Approximate values from a learned model (not simulated directly):

Within ML-r²SCAN+rVV10, Al2GePbS5 (R-3m) (remark: without LO-TO splitting) is found to have a highest phonon wavenumber at q = 0 (without LO–TO splitting) of 469 cm-1.
Pd3Ca2Sb (R-3m) was studied in ML-DFT-r2SCAN (remark: without LO-TO splitting), where its highest phonon wavenumber at q = 0 (without LO–TO splitting) equals 215 cm-1.
Mo2Ca3O9 (C2/c) was studied in ML-DFT-HSE06 (remark: without LO-TO splitting), where its highest phonon wavenumber at q = 0 (without LO–TO splitting) equals 920 cm-1.
Sr4SeS3O16 (Cmcm) was studied in ML-DFT-r2SCAN (remark: without LO-TO splitting), where its highest phonon wavenumber at q = 0 (without LO–TO splitting) equals 1213 cm-1.
iron(II) phosphate (Fe3(PO4)2) (P21/c) was studied in ML-r²SCAN+U (remark: without LO-TO splitting), where its highest phonon wavenumber at q = 0 (without LO–TO splitting) equals 1130 cm-1.
Within ML-DFT-r2SCAN, Y2C2Te (I41/amd) (remark: without LO-TO splitting) is found to have a highest phonon wavenumber at q = 0 (without LO–TO splitting) of 1569 cm-1.
Within ML-PBE0, V2AcLi2O6 (Pmma) (remark: without LO-TO splitting) is found to have a highest phonon wavenumber at q = 0 (without LO–TO splitting) of 737 cm-1.
AuFe4Cu3O8 (R-3m) was studied in ML-r²SCAN+U (remark: without LO-TO splitting), where its highest phonon wavenumber at q = 0 (without LO–TO splitting) equals 691 cm-1.
Within ML-r²SCAN+rVV10, In2Mg2Se5 (P-3m1) (remark: without LO-TO splitting) is found to have a highest phonon wavenumber at q = 0 (without LO–TO splitting) of 307 cm-1.
Cs4SnTe4 (P-421c) was studied in ML-r²SCAN+rVV10 (remark: without LO-TO splitting), where its highest phonon wavenumber at q = 0 (without LO–TO splitting) equals 175 cm-1.
Within ML-DFT-HSE06, Ti4AgLaSr2S12 (I4/mmm) (remark: without LO-TO splitting) is found to have a highest phonon wavenumber at q = 0 (without LO–TO splitting) of 433 cm-1.
Within ML-DFT-HSE06, NaCsGeO3 (Cmcm) (remark: without LO-TO splitting) is found to have a highest phonon wavenumber at q = 0 (without LO–TO splitting) of 812 cm-1.
Ba(OH)N·4H2O (P-1) was studied in ML-r²SCAN+rVV10 (remark: without LO-TO splitting), where its highest phonon wavenumber at q = 0 (without LO–TO splitting) equals 3775 cm-1.
GaSrSN (Pca21) was studied in ML-DFT-r2SCAN (remark: without LO-TO splitting), where its highest phonon wavenumber at q = 0 (without LO–TO splitting) equals 642 cm-1.
Within ML-DFT-r2SCAN, Hg4Lu2Li6SrNa2O12 (P222) (remark: without LO-TO splitting) is found to have a highest phonon wavenumber at q = 0 (without LO–TO splitting) of 700 cm-1.
Within ML-r²SCANh, SiN2 (P43212) (remark: without LO-TO splitting) is found to have a highest phonon wavenumber at q = 0 (without LO–TO splitting) of 1214 cm-1.
Within ML-r²SCAN+rVV10, PSe2 (P21) (remark: without LO-TO splitting) is found to have a highest phonon wavenumber at q = 0 (without LO–TO splitting) of 433 cm-1.
MgCu2SiSe2S2 (Fmm2) was studied in ML-DFT-r2SCAN (remark: without LO-TO splitting), where its highest phonon wavenumber at q = 0 (without LO–TO splitting) equals 463 cm-1.
Within ML-DFT-r2SCAN, HfBiSbO6 (P-31c) (remark: without LO-TO splitting) is found to have a highest phonon wavenumber at q = 0 (without LO–TO splitting) of 684 cm-1.
Within ML-DFT-r2SCAN, LiBiTi2O6 (P-1) (remark: without LO-TO splitting) is found to have a highest phonon wavenumber at q = 0 (without LO–TO splitting) of 814 cm-1.
Mg3Al2N4 (C2/c) was studied in ML-DFT-r2SCAN (remark: without LO-TO splitting), where its highest phonon wavenumber at q = 0 (without LO–TO splitting) equals 809 cm-1.
Ga2Gd (Fddd) was studied in ML-DFT-r2SCAN (remark: without LO-TO splitting), where its highest phonon wavenumber at q = 0 (without LO–TO splitting) equals 230 cm-1.
LuCaLiF6 (P-31c) was studied in ML-DFT-r2SCAN (remark: without LO-TO splitting), where its highest phonon wavenumber at q = 0 (without LO–TO splitting) equals 534 cm-1.
PtKO3 (R-3) was studied in ML-DFT-r2SCAN (remark: without LO-TO splitting), where its highest phonon wavenumber at q = 0 (without LO–TO splitting) equals 636 cm-1.